Surrogate-model predictions

An interstitial Fe atom next to a single K interstitial in polar orthorhombic HfO2 was studied in ML-HSE06 (remark: shallow levels aren't counted), where its (+3/+2) level measured from the valence band maximum equals 2.55 eV.